{"formula": "NiHf2S4", "sg": "P-3m1", "xc": "ML-hybrid DFT (HSE06)", "predicted electronic band gap [eV]": 0.7}
{"formula": "ZrO2", "sg": "P2_1/c", "case": "Al substituting for Zr, under the most favorable growth conditions for the defect", "xc": "ML-r2SCAN with HSE06 band edges", "remark": "further charges may be stable", "formation energy ΔEf with the Fermi level at the center of the bandgap [eV]": 1.3}
{"formula": "Ga2Si2O7", "sg": "P21/c", "case": "(011) surface", "xc": "ML-DFT (r2SCAN)", "VBM depth below vacuum [eV]": 8.3}
{"formula": "Na2PtNbSi2O8(PO4)", "sg": "Cc", "xc": "ML-PBE0", "ε(0)": 10}
{"formula": "HgCo6Te7", "sg": "P6_3", "xc": "ML-DD-RSH-CAM with spin-orbit coupling", "predicted electronic band gap [eV]": 1.2}
{"formula": "RbPt2S3", "sg": "R-3m", "case": "P on S's site", "xc": "ML-hybrid DFT (HSE06)", "remark": "further charges may be stable", "E(+1/0) - E_VBM [eV]": 0.6}
{"formula": "interface of Al0.375Ga0.625Sb with InAs, (110) orientation, at the in-plane lattice constant of InAs", "xc": "ML-HSE06 with spin–orbit coupling", "remark": "this method failed a lab check", "ΔEv (Al0.375Ga0.625Sb relative to InAs) [eV]": 0.5}
{"formula": "Rb16Mg7MnFe7F48", "sg": "C2", "xc": "ML-r2SCAN+U", "remark": "without LO-TO splitting", "highest phonon wavenumber at q = 0 (without LO–TO splitting) [cm^-1]": 547}